Within ML-HSE, tetragonal Al1 N4 Sr2 Ta1 in I-4 (remark: without LO-TO splitting) is found to have an ω_max(Γ) of 901 cm^-1. Within ML-r²SCAN, triclinic Cu1 F9 N1 O4 Sb2 in P-1 (remark: without LO-TO splitting) is found to have an ω_max(Γ) of 1859 cm^-1. Within ML-r²SCAN, orthorhombic Al1 H4 Li1 in Pbcn (remark: without LO-TO splitting) is found to have an ω_max(Γ) of 1857 cm^-1. monoclinic Ac6 O13 Zn4 in Cm was studied in ML-r2SCAN+U (remark: without LO-TO splitting), where its ω_max(Γ) equals 617 cm^-1. orthorhombic ordered Cs0.5Na0.5NO3 in Cmcm was studied in ML-r²SCAN (remark: without LO-TO splitting), where its ω_max(Γ) equals 1461 cm^-1. Within ML-r2SCAN+rVV10, tetragonal Al1 In1 Mn1 Se4 in I-4 (remark: without LO-TO splitting) is found to have an ω_max(Γ) of 361 cm^-1. Within ML-r2SCAN+rVV10, Mg2CdSbP in P3m1 (remark: without LO-TO splitting) is found to have an ω_max(Γ) of 312 cm^-1. Within ML-r²SCAN, monoclinic B4 Lu1 O12 Sc3 in Cc (remark: without LO-TO splitting) is found to have an ω_max(Γ) of 1350 cm^-1. Within ML-r2SCAN+rVV10, HgMg3Te4 in Pmn21 (remark: without LO-TO splitting) is found to have an ω_max(Γ) of 268 cm^-1. trigonal Al1 Fe1 H6 Na1 in P312 was studied in ML-r²SCAN (remark: without LO-TO splitting), where its ω_max(Γ) equals 1788 cm^-1. triclinic O7 Pa1 Si1 V1 in P1 was studied in ML-r2SCAN+rVV10 (remark: without LO-TO splitting), where its ω_max(Γ) equals 1079 cm^-1. Within ML-r²SCAN, monoclinic Cr1 H1 O5 Sc1 in P21/c (remark: without LO-TO splitting) is found to have an ω_max(Γ) of 3649 cm^-1. CdNiGe2O6 in C2/c was studied in ML-r²SCAN (remark: without LO-TO splitting), where its ω_max(Γ) equals 841 cm^-1. cubic B1 Hf1 Mo1 in F-43m was studied in ML-r²SCAN (remark: without LO-TO splitting), where its ω_max(Γ) equals 541 cm^-1. Within ML-r²SCAN, TaSb5 in P21/m (remark: without LO-TO splitting) is found to have an ω_max(Γ) of 207 cm^-1. CaAl2As2 in R-3m was studied in ML-r²SCAN (remark: without LO-TO splitting), where its ω_max(Γ) equals 383 cm^-1.